# Predictions of a model fitted to DFT for possibly hypothetical materials

CsGaSe2 in I-4m2 by ML-r2SCAN → mh 1.1 m0
TlYSe2 in P21/m, at T = 300 K by ML-r2SCAN+rVV10 → monoisotopic lattice thermal conductivity 1.1 W/(m·K)
SrBa3Te4 in R-3m by ML-r2SCAN → high-frequency dielectric constant ε∞ (r2SCAN) 5.4
V5PtP in P4/mmm by ML-r2SCAN → G 100 GPa
1L MoSi2N4 on an As (01-12) electrode by ML-r2SCAN+rVV10 → work per unit area to rigidly separate the interface 0.3 J m⁻²
LiCaLaTeO6 in Pc by ML-HSE06 (remark: without LO-TO splitting) → ω_max(Γ) 726 cm^-1
AlAs1−xSbx (x = 0.1875)/GaAs1−xPx (x = 0.5) interface on AlP0.0625Sb0.9375(001) by ML-HSE06 + spin-orbit coupling (remark: this method failed a lab check) → conduction-band offset (GaAs0.5P0.5 minus AlAs0.8125Sb0.1875) -0.4 eV
cubic TiC (100) on top of hexagonal WC (10-10), fit 3 by ML-r2SCAN+rVV10 (remark: this method failed a lab check) → work of separation per unit area 3.2 J m⁻²